According to ML-r2SCAN+rVV10, C8H30N4O12P4 (space group P-1) has a conduction-band effective mass of 0.9 m0. According to ML-r2SCAN, crystalline Re3Zn on a-ZrO2 (remark: a learned potential made the glass) has an unrelaxed work of adhesion of 2.0 J m-2. At the ML-r2SCAN level, amorphous Si65Mg35 oxynitride with 30% N (remark: a learned potential made the glass) shows a ΔE_form of -2.3 eV/atom. At the ML-r2SCAN+rVV10 level, monolayer TiS3 on Sn(101) shows a rigid work of separation of 0.4 J m-2.